Estimates, from a fitted model

# ML-estimated elastic constant C13 [gigapascals]; ML-estimated formation enthalpy [eV/atom]; ML-estimated atomic volume [Å³]; ML-estimated Young's modulus [GPa]; ML-estimated melting point [kelvin]
Ni2W3O8 = 127 -1.75 10.60 177 1676
Sr4LuAlO7 = 60 -3.36 14.87 149 2166
CuCBr3 = 8.8 -0.16 25.4 18.8 422
Ti5SiB2 = 84 -0.72 13.47 282 2298
Cs3CuCl5 = 9.7 -1.79 34.1 14.5 742
Pr3B2 = 19.2 -0.28 23.1 65 1296
fluorine = 2.73 -0.22 15.15 8.9 78.0
SeC2 = 4.68 0.52 19.37 14.8 615
TmMgFeO4 = 111 -2.92 11.57 190 1918
Rb3Nb2InO8 = 33.2 -2.50 17.79 61 1456
Lu2MoO6 = 99 -3.10 12.31 155 1947
F4FeLi = 48.2 -2.77 11.06 85 961
NaCa4YN2F6 = 43.1 -3.14 14.84 115 1569
CaMg(PtO3)2 = 103 -1.73 10.96 202 1702
Ru2Si = 190 -0.38 13.08 292 2018
YMn2B2C = 62 -0.51 11.00 258 1911
Cd2Bi6Te2S9 = 25.2 -0.38 26.4 46.7 1047
YbP2Ru2 = 81 -1.04 15.32 212 1899
AgLuTe2 (space group I-42d) = 41.1 -0.94 28.9 54 1327
Ba2(BO3)Cl = 35.7 -3.07 19.19 52 1554